Estimated by a model fitted to DFT

At the ML-estimated r2SCAN+rVV10 level, the TbPO4(110)/ZrSiO4(110) interface shows a work of separation of 1.43 J/m². At the ML-estimated r2SCAN+rVV10 level, the NiAs(10-10)/Be(10-11) interface shows a work of separation of 1.91 J/m². At the ML-estimated r2SCAN+rVV10 level, the Ni3Si(100)/RbLaO2(10-14) interface (remark: this method failed a lab check: work of separation) shows a work of separation of 1.01 J/m². At the ML-estimated r2SCAN+rVV10 level, the Nb2C(100)/FeAs2(001) interface (remark: this method failed a lab check: work of separation) shows a work of separation of 3.22 J/m². According to ML-estimated r2SCAN+rVV10, the PdTe(0001)/VTc(100) interface has a work of separation of 3.76 J/m². At the ML-estimated r2SCAN+rVV10 level, the VH2(111)/YSb(100) interface shows a work of separation of 1.22 J/m². According to ML-estimated r2SCAN+rVV10, the BaF2(111)/Sn2S3(001) interface has a work of separation of 0.3 J/m². According to ML-estimated r2SCAN+rVV10, the AlB2-type YSi2(11-20)/InSe(0001) [P6_3/mmc] interface (remark: this method failed a lab check: work of separation) has a work of separation of 0.55 J/m².